Task: estimate the ML-r2SCAN result for Al3FeNi2I2 (space group P4/mmm).
Answer: predicted E_g 0.00 eV

Q: What does ML-r2SCAN give for Ti10Mn2CuAu8 (space group P4332)?
A: The predicted E_g is 0.00 eV.